Approximate values: calculated results with some random noise added.

The approximate r²SCAN upper bound on the migration barrier (in all three dimensions) for diffusion of the S_O-V_O complex in polar orthorhombic hafnium oxide (+2 charge state) is 1.9 eV.
As for Sn migration by the interstitial mechanism in Ga2O3 (C2/m, β-phase, charge +4) (remark: r2SCAN's barrier changed by +0.36 eV from the smaller supercell to the larger, so it may not be converged in the cell's size; In r2SCAN a form with the displaced host atom further from the guest, or the host further rearranged, lies up to 0.5 eV below the lowest compact form), the upper bound on the migration barrier (in all three dimensions) with approximate r²SCAN comes out at about 2.5 eV.
As for diffusion of interstitial Mo in hexagonal lanthanum oxide (+2 charge state) (remark: The lowest form's or the saddle's largest moves, in the smaller cell and then in HSE06, add up to over 0.8 Å, so HSE06's value is less sure; If the spin changes on the way, to 2 unpaired electrons, the barrier in r2SCAN could be as low as 2.43 eV; If the spin changes on the way, to 2 unpaired electrons, the barrier in HSE06 could be as low as 2.43 eV), the upper bound on the migration barrier (in all three dimensions) with approximate r²SCAN comes out at about 3.31 eV.
Q: What is the approximate r²SCAN upper bound on the migration barrier (in all three dimensions) for Y migration by the vacancy mechanism in AlN (P63mc, wurtzite, on Al's site, paired with a vacancy of Al, charge -3)? A: about 3.0 eV.
The approximate r²SCAN value of the upper bound on the migration barrier (within the (0 1 0) plane) for diffusion of interstitial Ti in ordered ferroelectric HZO (+4 charge state) (remark: The lowest form's or the saddle's largest moves, in the smaller cell and then in HSE06, add up to over 0.8 Å, so HSE06's value is less sure) is 2.84 eV.
Next is diffusion of interstitial Na in gallium nitride (GaN) (+1 charge state), where approximate r²SCAN puts the upper bound on the migration barrier (in all three dimensions) at about 2.5 eV.
This section concerns Pt migration by the interstitial mechanism in GeO2 (P3121, α-quartz, charge 0), whose upper bound on the migration barrier (in all three dimensions) in approximate r²SCAN is about 1.24 eV.
The short answer is that the approximate r²SCAN upper bound on the migration barrier (within the (0 0 1) plane) for diffusion of the Ti_Ga-V_Ga complex in β-gallium oxide (-2 charge state) is about 2.74 eV.
Evaluating the upper bound on the migration barrier (in all three dimensions) for diffusion of interstitial Ca in polar orthorhombic hafnium oxide (+2 charge state) (remark: r2SCAN's barrier changed by +0.47 eV from the smaller supercell to the larger, so it may not be converged in the cell's size) with approximate r²SCAN gives 2.3 eV.
System: N migration by the interstitial mechanism in SnO (P4/nmm, tetragonal, charge -1) (remark: In r2SCAN a form with the displaced host atom further from the guest, or the host further rearranged, lies up to 0.5 eV below the lowest compact form); functional: approximate r²SCAN; upper bound on the migration barrier (in all three dimensions): 2.51 eV.
Next is W migration by the interstitial mechanism in GeO2 (P3121, α-quartz, charge +2) (remark: r2SCAN's barrier changed by +0.51 eV from the smaller supercell to the larger, so it may not be converged in the cell's size; In r2SCAN a form with the displaced host atom further from the guest, or the host further rearranged, lies up to 0.1 eV below the lowest compact form), where approximate r²SCAN puts the upper bound on the migration barrier (in all three dimensions) at 2.51 eV.
